Learned estimates of DFT results for real and hypothetical materials

Calculations on Ni(001) on top of Sc2Si2O7(110) (thortveitite structure) with ML-r2SCAN+rVV10 with HSE06 band edges yield an electron Schottky barrier of 2.00 eV.